Properties predicted by machine learning for known or invented materials (not calculations)

ML-r2SCAN gives the Co(Y) alloy at 650 K a grain-boundary segregation free energy ΔG_seg of -1.51 eV.
ML-r2SCAN predicts that the Ni(Ir) alloy at 650 K has a grain-boundary segregation free energy ΔG_seg of -0.21 eV.